ML-r2SCAN meta-GGA predicts that HfTiRh2Sb2 [R3m, rhombohedral] has a static permittivity of 23.7.